Ge₄Ni₂Zn in R-3m / ML-r²SCAN / transverse wave speed cT: 2.41 km/s
FeNb₂NiSn₂ in I-42d / ML-r²SCAN / transverse wave speed cT: 3.13 km/s
Ba₂N₂O₁₁Ti₆ in C2/m / ML-r²SCAN / transverse wave speed cT: 3.88 km/s
F₆K₂NaZn in Fm-3m / ML-r²SCAN / transverse wave speed cT: 2.72 km/s